SrBa3Mn2O8 [P4mm] was studied in ML-HSE06 hybrid DFT, where its optical birefringence equals 0.118.
CrIr₅P [No. 123] was studied in ML-r2SCAN meta-GGA, where its stiffness coefficient c12 equals 228 GPa.